# Approximate values from a learned model for real and hypothetical materials

P3221 SiO2(01-11)/P3121 Te(10-10) junction; ML-r2SCAN+rVV10 with HSE06 band edges; valence band lineup (SiO2 measured from Te) -4.10 eV
R-3m NaLuS2(0001) on Fm-3m MgS(100); ML-r2SCAN+rVV10 with HSE06 band edges; valence band lineup (NaLuS2 measured from MgS) 2.00 eV
Cmc21 Mg2PN3(100)/P4/nmm SnO(001) junction; ML-r2SCAN+rVV10 with HSE06 band edges; valence band lineup (Mg2PN3 measured from SnO) -0.53 eV
P-3m1 Cs2PtC2(10-10) on Fm-3m Rb2Te(111), fit 2; ML-r2SCAN+rVV10 with HSE06 band edges; valence band lineup (Cs2PtC2 measured from Rb2Te) 1.18 eV
I4/mmm Ba2ZrS4(001) on Pnma Sb2S3(100); ML-r2SCAN+rVV10 with HSE06 band edges; valence band lineup (Ba2ZrS4 measured from Sb2S3) 0.23 eV
P-3m1 SrMg2Sb2(0001)/P63/mmc WO2(0001) junction; ML-r2SCAN+rVV10 with HSE06 band edges; valence band lineup (SrMg2Sb2 measured from WO2) 1.50 eV
F-43m YPtSb(110) on R-3m RbNdS2(0001); ML-r2SCAN+rVV10 with HSE06 band edges (remark: 4f levels left out); valence band lineup (YPtSb measured from RbNdS2) 0.59 eV
P-4m2 Si3Ge(110) [diamond structure (100)]/Fd-3m ZnCr2O4(100) junction; ML-r2SCAN+rVV10 with HSE06 band edges; valence band lineup (Si3Ge measured from ZnCr2O4) 2.03 eV
R-3m KHoS2(0001)/R-3c InF3(0001) junction; ML-r2SCAN+rVV10 with HSE06 band edges (remark: 4f levels left out); valence band lineup (KHoS2 measured from InF3) 5.26 eV
P-3m1 MgBr2(0001)/P21/c BaO2H2(001) junction; ML-r2SCAN+rVV10 with HSE06 band edges; valence band lineup (MgBr2 measured from BaO2H2) -2.17 eV
P63/mmc InGaO3(11-20)/R-3m NaHoS2(0001) junction; ML-r2SCAN+rVV10 with HSE06 band edges (remark: 4f levels left out); valence band lineup (InGaO3 measured from NaHoS2) -1.46 eV
Fm-3m Cs2SnCl6(110) on Fm-3m CeO2(110); ML-r2SCAN+rVV10 with HSE06 band edges; valence band lineup (Cs2SnCl6 measured from CeO2) -1.97 eV